LiCaAsO5 (space group C2/c)
functional: ML-r2SCAN
net magnetization: 0.000 μB per atom

La2Y4Sb3P3 (space group P-42m)
functional: ML-r2SCAN+rVV10
net magnetization: 0.000 μB per atom

Ni3FeV12 (space group Pmmm, no. 47)
functional: ML-r2SCAN
net magnetization: 0.001 μB per atom

SnNpMnBr6 (space group P312, no. 149)
functional: ML-r2SCAN+rVV10
net magnetization: 0.701 μB per atom

Bi2PdZr6 (space group P-62m, no. 189)
functional: ML-PBEsol
net magnetization: 0.000 μB per atom

Sn2GeRuSe4 (space group Cc, no. 9)
functional: ML-r2SCAN
net magnetization: 0.000 μB per atom

Pd7Ni (space group Fm-3m, no. 225)
functional: ML-r2SCAN
net magnetization: 0.431 μB per atom

Cu2NdZr3 (space group P4mm, no. 99)
functional: ML-r2SCAN
remark: 4f moments left out
net magnetization: 0.001 μB per atom